Estimates from a network trained on simulations for materials that may not exist (not calculations).

RhSn2/N-terminated diamond (001) was studied in ML-r²SCAN with HSE06 band edges (remark: this method failed a lab check), where its electron Schottky barrier equals 3.33 eV.
Within ML-HSE, F on O's site in ZnIn2O4 (space group Fd-3m) (remark: further charges may be stable) is found to have a trap level E_t − E_v (+1/0) of 2.92 eV.
Within ML-r²SCAN, Li3Ta3OS2F12 (space group P21/m) is found to have a predicted band gap of 3.27 eV.
ErH2/In2AsP (001) was studied in ML-r²SCAN with HSE06 band edges (remark: this method failed a lab check; 4f levels left out), where its electron Schottky barrier equals -0.31 eV.
the ZrNi6Ga6 (011) surface (space group Immm) was studied in ML-r²SCAN, where its workfunction equals 4.49 eV.
Within ML-r²SCAN+U, NiCoHf2O6 (space group R-3) is found to have a shear modulus of elasticity of 71 GPa.
A K substitutional on Ba (K_Ba) in BaSm2PtO5 (space group P4/mbm) was studied in ML-r²SCAN with HSE06 band edges (remark: further charges may be stable; 4f levels left out), where its trap level E_t − E_v (0/-1) equals 0.57 eV.
Within ML-r²SCAN+U and HSE06, RbCrF4 (space group Pbcm) is found to have a clamped-ion dielectric permittivity ε(∞) of 2.25.